Surrogate-model predictions

Task: estimate the surrogate HSE06 result for a nearest-neighbor pair of S replacing an O atom and Be substituting for Hf in monoclinic HfO2 (remark: shallow levels aren't counted).
Answer: +2/0 ionization level above the VBM 2.52 eV